NaI(110) deposited on Sr3Sn2O7(100) | ML-r²SCAN+rVV10 with HSE06 band edges | valence band offset ΔE_v (positive if lower in Sr3Sn2O7): 0.77 eV
CuInSe2(101) deposited on MoO3(100) | ML-r²SCAN+rVV10 with HSE06 band edges | valence band offset ΔE_v (positive if lower in MoO3): 2.53 eV
Sr3P4(110) deposited on NaF(100) | ML-r²SCAN+rVV10 with HSE06 band edges | valence band offset ΔE_v (positive if lower in NaF): 5.56 eV
YInO3(11-20) deposited on Sr3SiO5(101) | ML-r²SCAN+rVV10 with HSE06 band edges | valence band offset ΔE_v (positive if lower in Sr3SiO5): -0.57 eV
Pbcn AlTaO4(001) on Pca21 Bi2MoO6(110) | ML-r²SCAN+rVV10 with HSE06 band edges | valence band offset ΔE_v (positive if lower in Bi2MoO6): -0.70 eV
Ga2Te5(101) deposited on SrSi6N8(100) | ML-r²SCAN+rVV10 with HSE06 band edges | valence band offset ΔE_v (positive if lower in SrSi6N8): 1.70 eV
InP(111)B deposited on Ca2V2O7(101), lattice match 3 | ML-r²SCAN+rVV10 with HSE06 band edges | valence band offset ΔE_v (positive if lower in Ca2V2O7): 3.28 eV
ZnV2O6(001) deposited on monoclinic HfO2(111) | ML-r²SCAN+rVV10 with HSE06 band edges | valence band offset ΔE_v (positive if lower in HfO2): -0.10 eV
NbO2(101) deposited on AlAs(100) | ML-r²SCAN+rVV10 with HSE06 band edges | valence band offset ΔE_v (positive if lower in AlAs): -0.44 eV
MgO(100) deposited on rhombohedral Al2O3(01-12) | ML-r²SCAN+rVV10 with HSE06 band edges | valence band offset ΔE_v (positive if lower in Al2O3): 0.17 eV
R-3m KHoS2(10-14) on Pnma GeS(100) | ML-r²SCAN+rVV10 with HSE06 band edges (remark: 4f levels left out) | valence band offset ΔE_v (positive if lower in GeS): -0.94 eV
CuInSe2(101) deposited on OsSi(110) | ML-r²SCAN+rVV10 with HSE06 band edges | valence band offset ΔE_v (positive if lower in OsSi): -0.68 eV
BaSrTi2O6(110) [perovskite (100)] deposited on SrHfO3(010) | ML-r²SCAN+rVV10 with HSE06 band edges | valence band offset ΔE_v (positive if lower in SrHfO3): 0.53 eV
cubic C(111) deposited on BaNiO3(10-10) | ML-r²SCAN+rVV10 with HSE06 band edges | valence band offset ΔE_v (positive if lower in BaNiO3): 0.33 eV
MgSiN2(100) deposited on CuInSe2(110) | ML-r²SCAN+rVV10 with HSE06 band edges | valence band offset ΔE_v (positive if lower in CuInSe2): -1.46 eV
InP(110) deposited on Ca4P2O(001) | ML-r²SCAN+rVV10 with HSE06 band edges | valence band offset ΔE_v (positive if lower in Ca4P2O): 0.03 eV